Machine-learning estimates, not calculations

crystal, symmetry, system, theory, result
monoclinic ZrO2, P21/c, substitutional F on the O site and the Ba_Zr substitutional defect on neighbouring sites, surrogate HSE06, defect-pair binding energy for Ba_Zr(-2) + F_O(+1) → Ba_Zr–F_O(-1) 0.9 eV
zinc-blende BN, -, Fe in place of one B atom next to Mg at a B site, surrogate HSE06, reaction energy gain for Fe_B(+1) + Mg_B(-1) → Fe_B–Mg_B(0) 1.3 eV
3C-SiC, -, complex of substitutional Ag on the C sublattice and a C atom occupying a Si site, surrogate HSE06, complex binding energy for total charge -2 2.18 eV
wurtzite ZnO, -, nearest-neighbor pair of Sc on the Zn site and Al at a Zn site, estimated HSE06, energy gain upon Al_Zn(+1) + Sc_Zn(+1) → Al_Zn–Sc_Zn(+2) -0.45 eV
ZnTe, F-43m, Li_Zn-P_Te pair, estimated HSE06, binding energy (Fermi level at the valence band's top) -0.11 eV
zinc-blende InP, -, nearest-neighbor pair of La on the In site and substitutional As on the In sublattice, ML-HSE06, binding energy (positive if they attract) (between neutral defects) 0.34 eV
carbon, Fd-3m, pair made of Na in an interstitial position and vanadium in an interstitial position, ML-predicted HSE, binding energy (positive if they attract) (Na_i(+1) + vanadium_i(-1) → Na_i–vanadium_i(0)) 2.66 eV
wurtzite gallium(III) nitride, P6_3mc, vanadium at an interstitial site adjacent to an O-for-N substitution, ML-predicted HSE, "complex binding energy (O_N^• + vanadium_i^× + e⁻ -> (O_N–vanadium_i)^×, > 0 is attractive) 0.47 eV"
silicon, -, missing Si atom paired with a Cr interstitial, estimated HSE06, binding energy at E_F = the valence band's top 1.76 eV
rutile TiO2, -, substitutional Ga on the Ti site immediately neighbouring Ag occupying one Ti site, surrogate HSE06, equilibrium binding energy at mid-gap -0.14 eV
"Hf0.5Zr0.5O2 in hafnia's polar orthorhombic form, with Hf and Zr in alternate (001) planes", -, Al_Zr substitution next to a missing O atom, estimated HSE06, binding energy (attraction positive) for Al_Zr(-1) + v_O(-2) → Al_Zr–v_O(-3) -0.25 eV
α-quartz SiO2, -, Sr_Si-K_i pair, surrogate HSE06, neutral-state association energy 7.12 eV